# Predictions of a model fitted to DFT

CaBe(CO3)2 [C2/c], (10-1) surface by ML-r2SCAN => ionization potential (IP) 7.05 eV
orthorhombic Ti2Mn3V3GeO14 [C222] by ML-r²SCAN+U => electron effective mass m* 7.7 mₑ
LaxBi1−xInO3 (x = 0.5)/BaHfxSn1−xO3 (x = 0.75), coherently strained to (001)-oriented La0.5Y0.5ScO3 by an ML model of a dielectric-dependent hybrid + SOC (remark: this method failed a lab check) => ΔE_c (BaHf0.75Sn0.25O3 relative to La0.5Bi0.5InO3) 1.05 eV
InGaSb2 (001) [zincblende (100)]/MgSe (100) heterojunction by ML-r²SCAN+rVV10 with HSE06 band edges => ΔE_v (InGaSb2 relative to MgSe) 1.79 eV
CaGeO3/NaTaxSb1−xO3 (x = 0.5), coherently strained to (001)-oriented GdScO3 by an ML model of a dielectric-dependent hybrid + SOC (remark: this method failed a lab check) => ΔE_c (NaTa0.5Sb0.5O3 relative to CaGeO3) 0.99 eV
monolayer BiOCl on a graphite electrode by ML-r²SCAN+rVV10 => work of adhesion W_adh for rigid separation 0.25 J/m²
cubic Ge4Re3Te3 [Im-3m] by ML-r²SCAN+rVV10 => estimated E_g 0.22 eV
a-Hf0.77Al0.23O1.694N0.127 by ML-r2SCAN (remark: a learned potential made the glass) => static relative permittivity 17.7
ZnAs2O4 bilayer by ML-r²SCAN+rVV10 (remark: this method failed a lab check) => work of adhesion (W_ad) 0.353 J/m²
monolayer BiOBr on VSe2 by ML-r²SCAN+rVV10 with HSE06 band edges (remark: this method failed a lab check) => n-type Schottky barrier height 0.34 eV
triclinic CuNpF6 [P-1] by ML-PBEsol+U => high-frequency dielectric constant ε_∞ 2.93
C2/c BiVO4(010) on Pm-3m PbTiO3(110) by ML-r²SCAN+rVV10 with HSE06 band edges => ΔE_v (BiVO4 relative to PbTiO3) -0.69 eV
orthorhombic La4Pd3Cu(021) [Pmm2] by ML-r2SCAN => E_vac − E_F 2.78 eV
monoclinic AlVO4 [C2/m], O interstitial by ML-r²SCAN with HSE06 band edges (remark: further charges may be stable) => (0/+) charge transition level above the VBM 1.86 eV
monolayer GaTe on a Pd (110) electrode by ML-r²SCAN+rVV10 => work of adhesion W_adh for rigid separation 1.57 J/m²
Y8GaSe4S3 [P1] by ML-r²SCAN+rVV10 => E_f -2.02 eV atom⁻¹
orthorhombic HfCoAs [Pnma] by ML-r2SCAN => B_0 189 GPa
KTaxNb1−xO3 (x = 0.75)/BaHfxSn1−xO3 (x = 0.5), coherently strained to (001)-oriented PbHfO3 by an ML model of a dielectric-dependent hybrid + SOC (remark: this method failed a lab check) => ΔE_v (KTa0.75Nb0.25O3 relative to BaHf0.5Sn0.5O3) 0.59 eV
tetragonal Ca2OS [I-42d], O vacancy, Δμ at the growth limit of lowest defect ΔH_f by ML-r²SCAN with HSE06 band edges (remark: further charges may be stable) => energy of defect formation with the Fermi level at the gap centre -0.13 eV
triclinic Pb7GaZr8O24 [P1] by ML-r2SCAN => electron effective mass m* 2.08 mₑ
monoclinic K2Y4Ag4Te6Se3 [C2/m] by an ML model of an optimally tuned hybrid with spin-orbit coupling => estimated E_g 1.73 eV
orthorhombic Na4Fe4I3Br9 [Pnma] by ML-HSE06 => estimated E_g 3.24 eV
a-Ti0.6Zr0.4O2 gate dielectric on Si by ML-r²SCAN with hybrid band edges (remark: a learned potential made the glass; this method failed a lab check) => conduction band offset (Ti0.6Zr0.4O2 relative to Si) 0.32 eV
trigonal SrCoFeO6 [P312] by ML-r²SCAN+U => estimated E_g 0.90 eV
monoclinic Ga6Sb5Se6 [P2] by ML-HSE06 => estimated E_g 1.17 eV
HfSiO4 (101)/CaTiO3 (001) by ML-r²SCAN+rVV10 (remark: this method failed a lab check) => ideal work of separation (W_sep) 1.69 J/m²
orthorhombic NiCuSi2 [Immm] by ML-r2SCAN (remark: without LO-TO splitting) => ω_max(Γ) 418 cm-1
Bi3Co on an a-HfO2 substrate, interfacial oxygen 7 nm⁻² by ML-r2SCAN (remark: a learned potential made the glass) => work of adhesion W_ad for rigid separation 2.17 J/m²
orthorhombic Ba4B11O20F [Cmc21] by ML-r2SCAN => hole effective mass m_p* 12.0 mₑ
orthorhombic ZrMnSi [Pnma], pair of Mn_Si and Si_Mn antisite defects, charge: 0 by ML-r2SCAN => total energy change on exchanging the positions of two nearby atoms 2.68 eV
orthorhombic ordered Ba0.5Ca0.5Ag [Pmma] by ML-r2SCAN => estimated E_g 0.00 eV
famatinite In0.25Ga0.75As, As vacancy by ML-r²SCAN with HSE06 band edges (remark: further charges may be stable) => (−/0) charge transition level above the VBM 0.81 eV